Ta(110) on O-ended PtCoO2(01−11) (delafossite structure) was studied in ML-r2SCAN+rVV10 (remark: this method failed a lab check), where its W<sub>sep</sub> equals 4.4 J/m².
Within ML-r2SCAN+rVV10, Ni(001) on YOF(0001) (rhombohedral oxyfluoride structure) (remark: this method failed a lab check) is found to have a W<sub>sep</sub> of 0.6 J/m².